| Crystal | Space group | Theory | Remark | Result |
|---|---|---|---|---|
| Zr–a-HfSiO4 interface | - | ML-r²SCAN | a learned potential made the glass | work of separation with slabs frozen at the interface geometry 2.76 J/m² |
| NbGaSi | Cmcm | ML-r²SCAN | - | elastic shear modulus 113 GPa |
| Al2 Cd8 Te14 Zn3 | P-3m1 | ML-HSE06 with spin-orbit coupling where it matters, averaged at 300 K, over all directions | - | HSE06 mean hole effective mass m_h* 0.62 mₑ |
| P63/mmc Ti3Al(10-10) on Pnma YScO3(100) | - | ML-r²SCAN+rVV10 with HSE06 band edges | this method failed a lab check | barrier height Φ_Bn 1.78 eV |